crystal	symmetry	theory	effective mass of electrons [m_0]
triclinic CaTa$_2$I$_{12}$	P$\bar{1}$	ML-r2SCAN+rVV10	2.18
tetragonal Cs$_2$BaU$_2$O$_7$	I4/mmm	ML-r2SCAN+U	4.4
monoclinic C$_{10}$H$_8$N$_2$O$_2$	C2/c	ML-r2SCAN+rVV10	4.3
tetragonal BaCrSi$_4$O$_{10}$	P4/ncc	ML-r2SCAN+U	0.63
orthorhombic Ti$_2$NbO$_5$	Pca2$_1$	ML-r2SCAN+U	2.8
pyrochlore lanthanum stannate	-	ML-r2SCAN, without spin-orbit coupling	0.38
La3Ta4Fe8Ni6Sn3O36	P1	ML-r2SCAN+U	7.0
trigonal Tl$_3$La$_2$BiS$_6$	P31m	ML-r2SCAN+rVV10	0.48
tetragonal LiGaGe$_2$N$_4$	I$\bar{4}$	ML-r²SCAN	0.266
hexagonal Sn$_3$MoO$_6$	P6$_3$22	ML-r2SCAN+rVV10	1.58
tetragonal Li$_2$Pa$_2$O$_5$F$_2$	I4/mmm	ML-r²SCAN	13.5
LiMgAgZnAs2	P-4m2	ML-r2SCAN+rVV10	0.095